Crystal & Symmetry & Functional & Result \\
\hline
Lu$_8$Hf$_3$Se$_{18}$ & No. 5 & ML-DFT-r2SCAN & G 25.0 GPa \\
Se12H7CeTe2O7 & Cc & ML-r²SCAN+rVV10 & predicted electronic band gap 0.51 eV \\